However they are worded, all statements below give machine-learned estimates of the named method's results, not calculations or measurements. Some random noise has been added.

When the La_Ti substitutional defect next to a single Y atom replacing Sr in tetragonal SrTiO3 (remark: all defects neutral) is treated with ML-HSE06, the defect-defect binding energy is 2.9 eV.
ML-r2SCAN+rVV10 puts the work of separation after relaxation for rutile-type TiO2(100) covered first with an amount of H equivalent to 2/3 ML and then with Os(0001) (remark: this method failed a lab check: a work of adhesion's change between two substrates) at 0.6 J/m2.
The predicted binding energy (cost of moving the two defects far apart, all species neutral) for a complex of Na on the Ge sublattice and the Cu interstitial at nearest-neighbour separation in Ge (Fd-3m), using ML-HSE06, is 2.2 eV.
With exchange and correlation described by ML-r2SCAN+rVV10, the relaxed work of adhesion for the Pt(001)/BiOCl(001) (matlockite structure) interface after the addition of O at 0.90 monolayer coverage (remark: this method failed a lab check: a work of adhesion's change between two substrates) is about 0.43 J/m2.
In this work, the trapping energy (energy released when the neutral cluster binds one more neutral interstitial) for silicon containing a single Zr interstitial attached to a vacancy decorated with three Ga on adjacent substitutional sites at the ML-HSE06 level is 2.0 eV.
The short answer is that the ML-r2SCAN bulk-to-interface transfer energy (dopant energy at the best interface site minus that in the semiconductor) for the PdGe/Ge(001) interface with one F atom in an interstitial position (remark: an idealized interface) is -1.06 eV.
Based on ML-r2SCAN+rVV10, the relaxed separation work (lower of the values for leaving the impurity on the film or on the substrate) for the Cr(110)/Ta2C(01-11) (anti-CdI2 structure) interface after the addition of O at a dose of 9.2e14 cm^-2 (remark: this method has passed no lab check, and failed one on pairs that react) is estimated at about 2.33 J/m2.
Using ML-HSE06, we find that the interstitial binding energy (relative to the existing neutral cluster and a distant neutral interstitial, positive if bound) for a single H interstitial held at a monovacancy with three C substituted in its first shell in Si is about 3.2 eV.
The ML-HSE06 data give the binding energy (neutral pair relative to its separate neutral parts, positive if bound) for Bi substituting for Ge adjacent to the Zr-on-Ge substitution in germanium as 1.0 eV.
For a system consisting of LaB6 (relaxed from COD 2104747) on Si(111) with an extra Nb atom between lattice sites at the interface (remark: an idealized interface), the ML-r2SCAN interfacial segregation energy (energy at the preferred interface site, taking the semiconductor interior as zero) is -0.9 eV.
Turning to the Ta interstitial added to a vacancy whose nearest neighbours include three Be in germanium (remark: all defects neutral), the ML-HSE06 incremental interstitial binding energy amounts to 2.4 eV.
With exchange and correlation described by ML-HSE06, the defect binding energy (pair and separate parts all uncharged, positive means bound) for an extra W atom between lattice sites in the first coordination shell of one P atom in place of a host Ge atom in SiGe is 0.3 eV.
The table lists the ML-r2SCAN interface segregation energy (lowest-energy interface site minus semiconductor bulk site) for Sb on the Ge sublattice at the junction of Ag and Ge(001) (remark: an idealized interface) as about -1.3 eV.
Result for NiAl(110) in contact with rutile-type MgF2(110) across an interface containing F at 12.6 atoms per nm² (remark: this method failed a lab check: a work of adhesion's change between two substrates), ML-r2SCAN+rVV10 level, relaxed separation work: about 0.5 J/m2.
Result for rutile SnO2 containing P at a site normally held by O and one Ta atom in place of a host Sn atom as nearest neighbours, ML-HSE06 level, pairing energy (isolated neutral defects minus neutral pair, positive if bound): 0.6 eV.
